Machine-learning estimates, not calculations

wurtzite BeO (space group P63mc), Na occupying one Be site as a nearest neighbour of the Be vacancy by estimated HSE06 -> binding energy of the +1 complex 1.96 eV
zinc-blende GaP, Zn on Ga's site next to interstitial N by surrogate HSE06 -> Fermi-level-dependent binding energy at the valence band's top 0.74 eV
sapphire (Al2O3), complex of Fe at an Al site and a Sc_Al substitution by ML-HSE06 -> binding energy of the 0 complex 0.14 eV
monoclinic HfO2, Se on the O site paired with Zr in place of one Hf atom by ML-HSE06 (remark: shallow levels aren't counted) -> transition level above valence band (+2/0) 1.84 eV
zinc-blende ZnSe, Ge_Zn-In_Zn pair by estimated HSE06 -> binding energy at E_F = the conduction band's bottom 0.19 eV
monoclinic ZrO2, interstitial beryllium beside tin replacing a zirconium atom by ML-predicted HSE06 (remark: shallow levels aren't counted) -> transition level above valence band (0/-2) 4.81 eV
rutile GeO2 (space group P42/mnm), Fe interstitial adjacent to a single Ge vacancy by ML-estimated HSE06 -> fixed-charge binding energy (q = +1) 4.66 eV
wurtzite ZnO, As on O's site next to Nb on Zn's site by ML-HSE06 -> equilibrium binding energy at the conduction band's bottom 1.11 eV
fluorite CaF2, nearest-neighbour configuration of the Na_Ca substitutional defect and the Ni interstitial by ML-predicted HSE06 -> neutral binding energy 4.89 eV
2H-WSe2, Mn_W-Mo_W pair by ML-predicted HSE06 (remark: shallow levels aren't counted) -> ε(+1/0) − E_V 0.5 eV
α-quartz SiO2, substitutional Sr on the Si site in the first coordination shell of one C atom in place of a host Si atom by ML-HSE06 -> binding energy when E_F lies at the valence band's top 1.18 eV
HfZrO4 (space group Pc), one Li atom in place of a host Hf atom immediately neighbouring the Hf monovacancy, an ordered alloy by ML-HSE06 -> association energy for Li_Hf(-1) + v_Hf(0) → Li_Hf–v_Hf(-1) 1.53 eV